Surrogate-model predictions

With surrogate DFT-HSE06, we obtain for B on Zr's site next to Si on Zr's site in HfZrO4 (Pc) (an ordered alloy) a pairing energy (energy cost of separating the pair) for B_Zr⁰ + Si_Zr⁺ ⇌ (B_Zr-Si_Zr)⁺ of 0.9 eV. Calculations on the S–Zn complex (S_C–Zn_C) in 4H-carborundum with ML-predicted DFT-HSE06 yield a pairing energy (energy cost of separating the pair) for S_C²⁺ + Zn_C⁰ ⇌ (S_C-Zn_C)²⁺ of 0.47 eV. Calculations on the Pd–Mn complex (Pd_Si–Mn_i) in diamond cubic elemental silicon (Fd-3m, no. 227) with ML-DFT-HSE06 yield a pairing energy (energy cost of separating the pair) for Pd_Si⁰ + Mn_i⁺ ⇌ (Pd_Si-Mn_i)⁺ of 1.29 eV. With surrogate DFT-HSE06, we obtain for Si on Hf's site next to interstitial Na in monoclinic HfO2 (P21/c) a pairing energy (energy cost of separating the pair) for Si_Hf⁰ + Na_i⁺ ⇌ (Si_Hf-Na_i)⁺ of 0.88 eV. With ML-estimated DFT-HSE06, we obtain for Ba on Zr's site next to interstitial Ni in monoclinic ZrO2 (P21/c) (remark: shallow levels aren't counted) a (2-/-) charge transition level above the VBM of 3.56 eV. Calculations on the Ge–Sn complex (Ge_Si–Sn_Si) in β-trisilicon tetranitride with surrogate DFT-HSE06 yield a pairing energy (energy cost of separating the pair) for Ge_Si⁰ + Sn_Si²⁻ ⇌ (Ge_Si-Sn_Si)²⁻ of 0.07 eV. With surrogate DFT-HSE06, we obtain for Si on the Al site paired with a vanadium interstitial defect in α-aluminum(III) oxide (R-3c, no. 167) a pairing energy (energy cost of separating the pair) for Si_Al⁺ + vanadium_i⁻ ⇌ (Si_Al-vanadium_i)⁰ of 2.25 eV. With ML-estimated DFT-HSE06, we obtain for the Mo–N complex (Mo_Ga–N_i) in beta-gallium sesquioxide a pairing energy (energy cost of separating the pair) for neutral defects of 1.42 eV. Calculations on Ga on O's site next to Mg on Sn's site in rutile SnO2 (P42/mnm) with ML-estimated DFT-HSE06 yield a pairing energy (energy cost of separating the pair) for Fermi level at the conduction band minimum of 0.76 eV. With ML-estimated DFT-HSE06, we obtain for the Ca–Te complex (Ca_Al–Te_N) in wurtzite aluminium nitride a pairing energy (energy cost of separating the pair) for neutral defects of 5.05 eV. Calculations on Lu on Ga's site next to interstitial Cl in wurtzite GaN (P63mc) with ML-estimated DFT-HSE06 yield a pairing energy (energy cost of separating the pair) for Lu_Ga⁰ + Cl_i⁺ ⇌ (Lu_Ga-Cl_i)⁺ of 0.39 eV. Calculations on the Ga–Mg complex (Ga_Zn–Mg_In) in InGaZnO4 (indium gallium zinc oxide) (P2/m, no. 10) (alloy with ordered site occupancy) with ML-DFT-HSE06 yield a pairing energy (energy cost of separating the pair) for Ga_Zn⁺ + Mg_In⁻ ⇌ (Ga_Zn-Mg_In)⁰ of 0.35 eV. Calculations on the K–K complex (K_i–K_i) in alpha-quartz silicon(IV) oxide (P3_221, no. 154) with ML-estimated DFT-HSE06 yield a pairing energy (energy cost of separating the pair) for Fermi level at the conduction band minimum of -0.3 eV. With ML-DFT-r2SCAN, we obtain for migration of the Sb_In–V_In pair in In2O3 (diindium trioxide) (Ia-3, no. 206) (bixbyite, charge state -3) a migration barrier of 2.46 eV. With ML-estimated DFT-HSE06, we obtain for the B–Co complex (B_In–Co_i) in zincblende indium monophosphide (F-43m, no. 216) a pairing energy (energy cost of separating the pair) for B_In⁰ + Co_i²⁺ ⇌ (B_In-Co_i)²⁺ of 0.32 eV. With surrogate DFT-HSE06, we obtain for the In–Si complex (In_Ge–Si_Ge) in diamond-cubic germanium (Fd-3m, no. 227) a pairing energy (energy cost of separating the pair) for In_Ge⁻ + Si_Ge⁰ ⇌ (In_Ge-Si_Ge)⁻ of 0 eV.